Properties predicted by machine learning for materials that may not exist.

AtCa2N2 (No. 15); ML-r²SCAN; predicted energy band gap 0.10 eV
RaSe (No. 225), Se vacancy (Vac_Se) diffusion, ion charge: -2, path: the easiest; ML-r2SCAN on a learned potential's paths; activation energy for migration 1.54 eV
c-BN (110)/SnO2 (101); ML-r2SCAN+rVV10 (remark: this method failed a lab check); work of separation 2.09 J/m2
Ag4Si3In (Im-3m); ML-GGA-PBEsol; elastic shear modulus 20.2 GPa